This document contains no calculations or measurements, only machine-learned estimates of what each named method would give. Some random noise has been added.

With exchange and correlation described by surrogate r2SCAN, the segregation energy (final minus initial energy as the dopant leaves the semiconductor interior for the best interface site) for interstitial Cu at the ZrGe/SiGe(110) interface (remark: an idealized interface) is -2.2 eV.
In the surrogate r2SCAN description of the Li interstitial at the Si(111) face beneath a layer of Zn (remark: an idealized interface), the interface segregation energy (referenced to the dopant inside the semiconductor, negative if the best interface site attracts it) is -0.51 eV.
The surrogate r2SCAN data give the interfacial dopant segregation energy for F at an interstitial site located at the Si(110)/Sr5Ge3 boundary (remark: an idealized interface) as about -3.97 eV.
For a system consisting of Mn at an interstitial site at the Si(111) face beneath a layer of TiAl (remark: an idealized interface), the surrogate r2SCAN segregation energy (minimum dopant energy over interface sites minus its energy within the semiconductor) is -2.1 eV.
In surrogate r2SCAN, the best-site segregation energy (interface minus semiconductor interior) associated with Ge at a site normally held by Si located at the Si(110)/ScGa3 boundary (remark: an idealized interface) is about -0.1 eV.
If you need the interface segregation energy (lowest-energy interface site minus semiconductor bulk site) for an interface between PtGe2 and Si(001) containing an extra Nb atom between lattice sites (remark: an idealized interface), surrogate r2SCAN gives about -1.81 eV.
With the surrogate r2SCAN functional, the energy of segregation (dopant at the optimal interface site minus dopant in the semiconductor) for the Ru_i defect at the boundary between Si(001) and a film of NbCr2 (remark: an idealized interface) works out to -4.3 eV.
Note that the surrogate r2SCAN segregation energy (best interface site versus semiconductor bulk, negative values favour pile-up) for the Sc/Si(001) interface with the Zn interstitial (remark: an idealized interface) is about -3.20 eV.
In surrogate r2SCAN, the segregation energy associated with the Pt interstitial at the Ge(001) face beneath a layer of Rh (remark: an idealized interface) is -1.97 eV.
Modelling interstitial Ag at an interface site in the Ni2Ga3 (relaxed from COD 7221118)/Si(001) stack (remark: an idealized interface) with surrogate r2SCAN, one finds that the segregation energy (best interface site versus semiconductor bulk, negative values favour pile-up) is about -2.3 eV.
With surrogate r2SCAN, the interface segregation energy (referenced to the dopant inside the semiconductor, negative if the best interface site attracts it) for S on the Ge sublattice at the interface of TaC (rock salt) on Ge(110) (remark: an idealized interface) is -3.3 eV.
Q: What is the surrogate r2SCAN interface segregation energy (referenced to the dopant inside the semiconductor, negative if the best interface site attracts it) for the Pt3Si/Ge(111) heterointerface hosting Sn substituting for Ge (remark: an idealized interface)? A: -0.33 eV.
The surrogate r2SCAN data give the segregation energy for substitutional In on the Ge site placed at the BaSi-on-Ge(111) interface (remark: an idealized interface) as about -1.0 eV.
As for one Ru atom in an interstitial position at the interface between La2Ni3 and Si(110) (remark: an idealized interface), the bulk-to-interface transfer energy (dopant energy at the best interface site minus that in the semiconductor) with surrogate r2SCAN comes out at -1.8 eV.
For the segregation energy (best interface site versus semiconductor bulk, negative values favour pile-up) of substitutional S on the Ge site in the interfacial region of Y5Si3/Ge(001) (remark: an idealized interface), surrogate r2SCAN yields -4.0 eV.
For the interfacial segregation energy (energy at the preferred interface site, taking the semiconductor interior as zero) of N occupying one Si site at the interface that SiGe(001) forms with IrSn2 (remark: an idealized interface), surrogate r2SCAN yields about -1.95 eV.
